Surrogate-model predictions for real and hypothetical materials

a cubic V$_{3}$Sn (110)/rock-salt CdO (100) Schottky contact, coincidence cell 2 was studied in ML-r2SCAN+rVV10 with HSE06 band edges (remark: this method failed a lab check), where its barrier height Φ$_{Bn}$ equals -1.07 eV.
Fm-3m Cu(111) on Cmcm SnSe(111) was studied in ML-r2SCAN+rVV10 with HSE06 band edges (remark: this method failed a lab check), where its barrier height Φ$_{Bn}$ equals 0.12 eV.
a fcc Pd (111)/PbFCl-type LaSF (001) Schottky contact was studied in ML-r2SCAN+rVV10 with HSE06 band edges (remark: this method failed a lab check), where its barrier height Φ$_{Bn}$ equals 0.10 eV.
Within ML-r2SCAN+rVV10 with HSE06 band edges, a tetragonal Ta$_{5}$Si$_{3}$ (110)/tetragonal InGaSb$_{2}$ (100) [zincblende (110)] Schottky contact (remark: this method failed a lab check) is found to have a barrier height Φ$_{Bn}$ of 0.01 eV.
Within ML-r2SCAN+rVV10 with HSE06 band edges, a rutile RuO$_{2}$ (100)/rhombohedral Sb$_{2}$Te$_{2}$Se (0001) Schottky contact (remark: this method failed a lab check) is found to have a barrier height Φ$_{Bn}$ of 0.26 eV.
Within ML-r2SCAN+rVV10 with HSE06 band edges, an orthorhombic PtGe (101)/cubic MgTe$_{2}$ (110) Schottky contact, coincidence cell 2 (remark: this method failed a lab check) is found to have a barrier height Φ$_{Bn}$ of 0.95 eV.
Within ML-r2SCAN+rVV10 with HSE06 band edges, a hexagonal V$_{2}$AlC (0001)/rhombohedral InF$_{3}$ (01$\bar{1}$2) Schottky contact (remark: this method failed a lab check) is found to have a barrier height Φ$_{Bn}$ of 0.20 eV.
a hexagonal MoN (10$\bar{1}$0)/orthorhombic CaZrO$_{3}$ (010) Schottky contact was studied in ML-r2SCAN+rVV10 with HSE06 band edges (remark: this method failed a lab check), where its barrier height Φ$_{Bn}$ equals 1.72 eV.
Within ML-r2SCAN+rVV10 with HSE06 band edges, P4/mmm TaRu(101) on Fm-3m CaSe(100) (remark: this method failed a lab check) is found to have a barrier height Φ$_{Bn}$ of 0.52 eV.
a fcc Pt (111)/rhombohedral BaNiF$_{6}$ (11$\bar{2}$0) Schottky contact was studied in ML-r2SCAN+rVV10 with HSE06 band edges (remark: this method failed a lab check), where its barrier height Φ$_{Bn}$ equals 0.52 eV.
Within ML-r2SCAN+rVV10 with HSE06 band edges, a rhombohedral Zr$_{3}$O (0001)/orthorhombic BaMgF$_{4}$ (010) Schottky contact (remark: this method failed a lab check) is found to have a barrier height Φ$_{Bn}$ of 1.82 eV.
Within ML-r2SCAN+rVV10 with HSE06 band edges, a monoclinic TaAs$_{2}$ (20$\bar{1}$)/trigonal La$_{2}$O$_{2}$S (0001) Schottky contact (remark: this method failed a lab check) is found to have a barrier height Φ$_{Bn}$ of 1.71 eV.
a hexagonal Cd (0001)/cubic Li$_{3}$Sb (110) Schottky contact was studied in ML-r2SCAN+rVV10 with HSE06 band edges (remark: this method failed a lab check), where its barrier height Φ$_{Bn}$ equals 0.57 eV.
Within ML-r2SCAN+rVV10 with HSE06 band edges, a hexagonal Pm (0001)/tetragonal La$_{2}$O$_{2}$Te (102) Schottky contact (remark: this method failed a lab check; 4f levels left out) is found to have a barrier height Φ$_{Bn}$ of 0.66 eV.
Pnma Ir3Si4(100) on Fm-3m BaSe(100) was studied in ML-r2SCAN+rVV10 with HSE06 band edges (remark: this method failed a lab check), where its barrier height Φ$_{Bn}$ equals 0.65 eV.
a fcc Au (111)/cubic SiGe (110) Schottky contact was studied in ML-r2SCAN+rVV10 with HSE06 band edges (remark: this method failed a lab check), where its barrier height Φ$_{Bn}$ equals 0.82 eV.